# Predictions of a model fitted to DFT for real and hypothetical materials (not calculations)

According to ML-r2SCAN with HSE06's shift, non-crystalline Se-Te (20 at.% Te, balance Se) (remark: a learned potential made the glass; this method failed a lab check) has a predicted optical gap E_opt from Tauc extrapolation of 1.07 eV.

At the ML-HSE06 level, the point defect Oᵢ in O6 Si1 Te2 [P2₁/c, monoclinic] (remark: further charges may be stable) shows a trap level E_t − E_v (1+/0) of 0.97 eV.